Formula; Functional; Remark; Valence band offset Ev(first layer) − Ev(second layer) [eV]
AgNbO3/CaZrO3 interface (substrate: PbTiO3(001)); an ML model of a dielectric-dependent hybrid + SOC; this method failed a lab check; 1.2
BiAlO3/CaSnO3 interface (substrate: NdScO3(001)); an ML model of a dielectric-dependent hybrid + SOC; this method failed a lab check; 1.3
β-In0.5Ga1.5O3/β-Ga2O3 interface (substrate: β-Al0.5In0.25Ga1.25O3(−201)); an ML model of a dielectric-dependent hybrid + SOC; this method failed a lab check; 0.3
β-AlIn0.25Ga0.75O3/β-Al1.5In0.5O3 interface (substrate: β-Ga2O3(001)); an ML model of a dielectric-dependent hybrid + SOC; this method failed a lab check; 0.1
LaInO3/SrHfO3 on PbZr0.5Sn0.5O3(001); an ML model of a dielectric-dependent hybrid + SOC; this method failed a lab check; 0.6
BaGeO3/KTaO3 interface (substrate: NdGaO3(001)); an ML model of a dielectric-dependent hybrid + SOC; this method failed a lab check; 0.5
SrHf0.75Ti0.25O3/Ba0.5Sr0.5HfO3 interface (substrate: SrTiO3(001)); an ML model of a dielectric-dependent hybrid + SOC; this method failed a lab check; 0.1
BaZr0.25Ti0.75O3/Ca0.5Pb0.5Zr0.5Sn0.5O3 interface (substrate: Ca0.5Pb0.5SnO3(001)); an ML model of a dielectric-dependent hybrid + SOC; this method failed a lab check; -0.9
BiSc0.75In0.25O3/KTaO3 interface (substrate: SrSnO3(001)); an ML model of a dielectric-dependent hybrid + SOC; this method failed a lab check; 0.7
CaSnO3/SrGeO3 interface (substrate: K0.5Ag0.5SbO3(001)); an ML model of a dielectric-dependent hybrid + SOC; this method failed a lab check; -0.9
β-Al0.5Ga1.5O3/β-Al1.25Ga0.75O3 interface (substrate: β-Al1.5In0.5O3(010)); an ML model of a dielectric-dependent hybrid + SOC; this method failed a lab check; 0.2
Ba0.5Sr0.5Zr0.25Ge0.75O3/AgNbO3 interface (substrate: KNbO3(001)); an ML model of a dielectric-dependent hybrid + SOC; this method failed a lab check; -0.7